Surrogate-model predictions for known or invented materials

Compound & Functional & Remark & Electron barrier [eV] \\
\hline
Cd2SeTe(110)–Zr5Ge3 interface & ML-r2SCAN with HSE06 band edges & this method failed a lab check & -0.32 \\
CdS(0001)–Au3Cu interface & ML-r2SCAN with HSE06 band edges & this method failed a lab check & 0.54 \\
Si(001)–La3Sn7 interface & ML-r2SCAN with HSE06 band edges & this method failed a lab check & 0.28 \\
BAs(001)–Pd3P interface & ML-r2SCAN with HSE06 band edges & this method failed a lab check & 1.40 \\
Si(110)–Sc5Si3 interface, with W segregation & ML-r2SCAN with HSE06 band edges & this method failed a lab check & 0.24 \\
GaN(0001)–PtSi interface & ML-r2SCAN with HSE06 band edges & this method failed a lab check & 1.06 \\
6H-SiC(000-1)–Ti2Ga interface & ML-r2SCAN with HSE06 band edges & this method failed a lab check & 0.66 \\
AlN(000-1)–RuO2 interface & ML-r2SCAN with HSE06 band edges & this method failed a lab check & 4.11 \\
F-terminated diamond(001)–RuO2 interface & ML-r2SCAN with HSE06 band edges & this method failed a lab check & 2.11 \\
WRh3 on Ge(110) & ML-r2SCAN with HSE06 band edges & this method failed a lab check & 0.60 \\
RhIn on GaSb(001) & ML-r2SCAN with HSE06 band edges & this method failed a lab check & 0.37 \\
Er5Ga3 on 6H-SiC(000-1) & ML-r2SCAN with HSE06 band edges & this method failed a lab check; 4f levels left out & 1.56 \\
Si(110)–WIr interface, with Cl segregation & ML-r2SCAN with HSE06 band edges & this method failed a lab check & 0.50 \\
c-BN(001)–MgCu2 interface & ML-r2SCAN with HSE06 band edges & this method failed a lab check & 3.38 \\
ZrRu2 on AlP(001) & ML-r2SCAN with HSE06 band edges & this method failed a lab check & 0.52 \\
BP(110)–YGa2 interface & ML-r2SCAN with HSE06 band edges & this method failed a lab check & 1.37 \\
VNi2 on InP(001) & ML-r2SCAN with HSE06 band edges & this method failed a lab check & 0.38 \\
3C-SiC(001)–La3Se4 interface & ML-r2SCAN with HSE06 band edges & this method failed a lab check & 0.25 \\
TiAl3 on β-Ga2O3(010) & ML-r2SCAN with HSE06 band edges & this method failed a lab check & 0.04 \\
InGaP2(001)–CuAl interface & ML-r2SCAN with HSE06 band edges & this method failed a lab check & 0.77 \\
Si(110)–NbH2 interface & ML-r2SCAN with HSE06 band edges & this method failed a lab check & 0.36 \\
AlGaN2(0001)–HfC interface & ML-r2SCAN with HSE06 band edges & this method failed a lab check & 2.05 \\
Ge(110)–HfH2 interface & ML-r2SCAN with HSE06 band edges & this method failed a lab check & 0.49 \\
BeTe(001)–GdSi2 interface & ML-r2SCAN with HSE06 band edges & this method failed a lab check; 4f levels left out & 1.63 \\
Hf3Rh5 on GaAs(110) & ML-r2SCAN with HSE06 band edges & this method failed a lab check & 0.55 \\
InAlAs2(001)–BaSi6 interface & ML-r2SCAN with HSE06 band edges & this method failed a lab check & 0.39 \\
H-terminated diamond(111)–YPd3 interface & ML-r2SCAN with HSE06 band edges & this method failed a lab check & 4.01 \\
4H-SiC(000-1)–Zr2Ag interface & ML-r2SCAN with HSE06 band edges & this method failed a lab check & 1.34 \\
BAs(001)–RhPb interface & ML-r2SCAN with HSE06 band edges & this method failed a lab check & 1.48 \\
Zr3Cu4Si2 on InGaAs2(001) & ML-r2SCAN with HSE06 band edges & this method failed a lab check & -0.12 \\
AlGaN2(10-10)–Pd3Sn interface & ML-r2SCAN with HSE06 band edges & this method failed a lab check & 2.25 \\
Cd2SeTe(001)–Y3Au2 interface & ML-r2SCAN with HSE06 band edges & this method failed a lab check & -0.26 \\